# Learned estimates of DFT results for possibly hypothetical materials (not calculations)

Calculations on Cs2PoBr6 in Fm-3m, No. 225 with ML-r2SCAN+rVV10 yield a bulk modulus B of 15 GPa.